Estimates, from a fitted model

For each compound: ML-estimated band gap [eV]; ML-estimated modulus of compression [GPa]
Zn3Sb3N7, 1.77, 116
HBr₀.₉₉O₀.₀₁, 6.37, 6.6
AlBr₉Fe₂, 2.11, 11.3
Al₀.₁₃₅Ga₀.₃₆₅In₀.₅P₀.₉₄Ge₀.₀₆, 1.89, 77
Pnma Li₀.₂Na₀.₈CoAsO₄, 3.34, 77
DyKS₄Sn, 2.47, 27.9
La₄Ge₃S₅.₂₅Se₀.₇₅O₆, 3.16, 77
Pb0.96Sn0.2Se0.8Te0.04, 0.27, 45.3
NaSe₂Y, 3.23, 40.9
Rb2SnBr5.94I0.06, 2.83, 12.4
CaSe₄SiZn, 3.08, 41.2
As4Se3, 1.49, 20.0
Mg0.05Be0.95O, 9.67, 202
F4̄3m GaP₀.₉₅Mo₀.₀₅, 1.99, 88
CsAs3CdS6, 2.27, 19.6
Bi₃IO₄, 2.30, 47.3
Ce₄Al₀.₉As₀.₁SbS₉, 1.99, 58
KCdSb, 0.33, 25.2
Ru₂S₇Sr₂, 0.92, 59
Mg0.92Be0.08F2, 11.96, 97
Rb0.5Cs1.5Pd3S4, 1.63, 23.1
BaLi2SnS2.96Se1.04, 2.80, 35.9
R3̄ C₂I₂O₂Te, 2.20, 9.1
Ca₀.₆₂Hg₀.₃₈ZrO₃, 4.01, 147